{"compound": "film of BaSrTi2O6(110) [perovskite (100)] on WO3(001)", "method": "ML-r2SCAN+rVV10 with HSE06 band edges", "CBO (BaSrTi2O6 − WO3) [eV]": 2.83}
{"compound": "Sr9Sc8Mo9Rh8", "space_group": "Cmcm", "method": "ML-r2SCAN+rVV10", "imaginary part of the dielectric constant at a wavelength of 633 nm": 19.5}
{"compound": "elpasolite Cs2KGdCl6", "method": "ML-HSE", "estimated direct gap E_g^dir [eV]": 6.41}
{"compound": "Sb2NiAl", "space_group": "C2/m", "method": "ML-r²SCAN", "volume-specific absorption cross-section σ_abs/V of a small sphere in H₂O (400–700 nm) [μm²/μm³]": 13.7}